# Estimates from a network trained on simulations for possibly hypothetical materials (not first-principles results)

Compound; Space group; Case; Method; Remark; Result
a-Hf27.3La8.6Ba3.1O41.4N19.5; -; -; ML-r2SCAN+rVV10; a learned potential made the glass; formation energy -3.03 eV/atom
SrLaIn3Pd; R-3m; -; ML-PBEsol; -; estimated band gap 0.00 eV
orthorhombic ZnLaTlTeSe2; Cmcm; V_Tl; ML-r2SCAN+rVV10 with HSE06 band edges; further charges may be stable; transition level above valence band (0/-1) 0.06 eV
tetragonal Ag2MnGeS4; I-42m; -; ML-r²SCAN; without LO-TO splitting; highest zone-center phonon 371 cm-1
tetragonal Ac2HgSe; P4/mmm; -; ML-r²SCAN; -; shear modulus 23.6 GPa
MgGa4As4Se; R3m; -; ML-HSE06; -; electronic permittivity 9.1
Sc4Zn6Ir3Rh3Au2; Cmmm; -; ML-r²SCAN; -; shear modulus 61 GPa
orthorhombic Fe9Ni3O8F16; Cmmm; temperature: 300 K; ML-r²SCAN; -; isotopically pure lattice thermal conductivity 7.7 W/(m K)
Ni(111) on Si-ended W5Si3(110) (W5Si3 structure); -; -; ML-r2SCAN+rVV10; this method failed a lab check; work of separation 4.00 J/m²
amorphous Zn/Lu/Zr-doped TiO2 (12 cation % Zn, 7 cation % Lu and 5 cation % Zr); -; -; ML-r2SCAN with HSE06's shift; "a learned potential made the glass; this method failed a lab check"; estimated Tauc gap 4.08 eV
cubic HoNi4Cd; F-43m; -; ML-r²SCAN; -; formation energy -0.34 eV/atom
tetragonal Sc2Ir4ZnAl; I4/mmm; -; ML-PBEsol with spin–orbit coupling; -; resistivity at 300 K 6.1 μΩ cm
Os/BeTe(110) Schottky junction; -; -; ML-r²SCAN; -; interface energy 2.32 J/m²
orthorhombic LaSb2; Cmce; single La ↔ Sb site swap, charge: 0; ML-r2SCAN+rVV10; -; energy to exchange two nearby atoms 2.45 eV
orthorhombic K2RhO3; Cmcm; -; ML-HSE06; -; estimated band gap 1.78 eV
β-(Al0.75Ga0.25)2O3/β-Ga2O3 heterojunction on β-Ga2O3(010); -; -; an ML model of a dielectric-dependent hybrid with spin–orbit coupling; this method failed a lab check; electron barrier from the first layer into the second -1.45 eV
Ir; P63/mmc; dilute Mg solute; ML-r²SCAN; -; heat of solution from its element -0.69 eV
monoclinic K2NpPuSe4; P2/m; -; ML-HSE06; -; estimated band gap 1.44 eV
amorphous strontium-antimony-tellurium-selenium (20 at.% Sr, 18 at.% Sb, 48 at.% Te and 14 at.% Se); -; -; ML-r2SCAN+rVV10; a learned potential made the glass; formation energy -0.52 eV/atom
nickel-iridium-calcium metallic glass (59 at.% Ni, 35 at.% Ir and 6 at.% Ca); -; -; ML-r²SCAN; a learned potential made the glass; density 13.25 g/cm³
LiPd(10-10)/MgSe(100); -; -; ML-r2SCAN+rVV10 with HSE06 band edges; this method failed a lab check; electron barrier 0.66 eV
LaSeF(10-10)/Te(10-10) heterojunction; -; -; ML-r2SCAN+rVV10 with HSE06 band edges; -; valence offset (film less substrate) -0.85 eV
Ir3Pd on amorphous HfO2; -; -; ML-r²SCAN; a learned potential made the glass; unrelaxed work of separation 1.57 J/m²
monoclinic Nb2O5; C2/m; Sn_O, defect formation energy minimized over growth conditions; ML-r2SCAN with HSE06 band edges; further charges may be stable; formation energy with Fermi level in mid gap 0.50 eV